Machine-learning estimates, not calculations

estimated HSE06 predicts that the 1NN complex of the Ti-on-Zn substitution with substitutional Mn on the Zn site in zinc-blende ZnTe (remark: shallow levels aren't counted) has a 0/-1 level relative to the VBM of 1.44 eV.
estimated HSE06 predicts that the nearest-neighbour configuration of Cu at a site normally held by In and one Cu atom in place of a host In atom in zinc-blende InP has a reaction energy gain for Cu_In(-2) + Cu_In(-2) → Cu_In–Cu_In(-4) of -1.16 eV.
ML-estimated HSE06 predicts that one O atom in place of a host N atom next to the Ta_B substitutional defect in h-BN (remark: shallow levels aren't counted) has a +2/+1 level, VBM-referenced of 1.56 eV.
ML-estimated r2SCAN predicts that the -1 state of the P_N-V_N pair in wurtzite AlN has a migration barrier of 4.95 eV.
ML-HSE06 predicts that Mo_int in the +1 charge state in zinc-blende ZnS has an activation energy for migration of 1.07 eV.
surrogate HSE06 predicts that the nearest-neighbour configuration of the F interstitial and substitutional Sn on the Ga site in wurtzite GaN has a binding energy for Sn_Ga(+1) + F_i(+1) → Sn_Ga–F_i(+2) of -0.59 eV.
ML-predicted HSE06 gives the Hf vacancy and Cu at a site normally held by Hf on neighbouring sites in ferroelectric orthorhombic HfO2 a binding energy evaluated at the host's own trapped hole's level of 0.98 eV.
estimated HSE06 predicts that substitutional N on the O site immediately neighbouring Mo occupying one Ga site in monoclinic Ga2O3 has a binding energy (positive if they attract) (Mo_Ga(+1) + N_O(0) → Mo_Ga–N_O(+1)) of 0.98 eV.